Estimates for ideal, clean interfaces

Formula & Functional & Remark & Work of separation [J/m²] \\
\hline
Fm-3m CoO(100) on Pnma TlF3(010) & estimated r²SCAN+rVV10 & - & 1.46 \\
WC-terminated ζ-Fe2N-structured W2C(110)–Y(0001) interface & estimated r²SCAN+rVV10 & this method has passed no lab check, and failed one on pairs that react & 4.05 \\
anti-CdI2-structured Nb2C(0001)–Ca(001) interface & estimated r²SCAN+rVV10 & this method has passed no lab check, and failed one on pairs that react & 2.23 \\
B-terminated aluminium diboride-structured HfB2(0001)–K(110) interface & estimated r²SCAN+rVV10 & this method has passed no lab check, and failed one on pairs that react & 1.91 \\